ML estimates for real and hypothetical materials

[ML-DFT-r2SCAN] Ho3CuGeN7 in P63: electron polaron effective mass = 1.9 mₑ
[ML-r2SCAN+rVV10 and r2SCAN] trigonal BaCa2P2 in P-3m1: electron polaron effective mass = 0.8 mₑ
[ML-r2SCAN+rVV10 and r2SCAN] rhombohedral Ca3Sb2Se2S4 in R-3m: electron polaron effective mass = 0.38 mₑ
[ML-DFT-r2SCAN] monoclinic ZnSiAsP in Cc: electron polaron effective mass = 0.35 mₑ
[ML-r2SCAN+rVV10 and r2SCAN] triclinic ScBe2Zn2GaSe5S2 in P1: electron polaron effective mass = 1.2 mₑ
[ML-r2SCAN+rVV10 and r2SCAN] orthorhombic GeS in Cmc21: electron polaron effective mass = 0.38 mₑ
[ML-DFT-r2SCAN] trigonal Sc7O6N3 in P-31m: electron polaron effective mass = 1.2 mₑ
[ML-DFT-r2SCAN] orthorhombic Ga2GeO5 in Pnma: electron polaron effective mass = 0.38 mₑ